A fitted model's guesses:

amorphous Al38Co19Cu43 alloy was studied in ML-r²SCAN (remark: a learned potential made the glass; the modulus is about 15% above a fully relaxed glass's), where its Young's modulus equals 119 GPa.

amorphous Hf66Ta17Al17 oxide was studied in ML-r²SCAN+rVV10 (remark: a learned potential made the glass), where its Young's modulus equals 143 GPa.

a-Al0.43Ti0.29Si0.28O1.785 was studied in ML-r²SCAN+rVV10 (remark: a learned potential made the glass), where its Young's modulus equals 106 GPa.

a-Si0.53Al0.47OxNy (N/(N+O) = 0.11) was studied in ML-r²SCAN+rVV10 (remark: a learned potential made the glass), where its Young's modulus equals 113 GPa.

Within ML-r²SCAN+rVV10, a-Si0.53Al0.26Ta0.13Hf0.08O1.935 (remark: a learned potential made the glass) is found to have a Young's modulus of 77 GPa.

amorphous La37Ni33Si30 oxide was studied in ML-r²SCAN+rVV10 (remark: a learned potential made the glass), where its Young's modulus equals 80 GPa.

amorphous B7P28Zr65 alloy was studied in ML-r²SCAN (remark: a learned potential made the glass; the modulus is about 15% above a fully relaxed glass's), where its Young's modulus equals 129 GPa.

Within ML-r²SCAN+rVV10, a-Al7Sb59Se34 (remark: a learned potential made the glass) is found to have a Young's modulus of 28.2 GPa.